Output of a DFT surrogate for real and hypothetical materials (not calculations):

the Ba₃AlO₄F (1 0 0) surface (space group Pnma) (from the bulk band edges) was studied in ML-HSE, where its valence band maximum below the vacuum level equals 5.53 eV.
A (1 0 1)-oriented surface of copper(II) niobate (CuNb₂O₆) (space group P1̄) (from the bulk band edges) was studied in ML-HSE, where its valence band maximum below the vacuum level equals 8.42 eV.